ML-r2SCAN with HSE06 band edges gives the point defect Pd_Cu in Cu2CdSiSeI3 [Cm] (under the most favorable growth conditions for the defect) (remark: further charges may be stable) a midgap formation energy of 1.63 eV.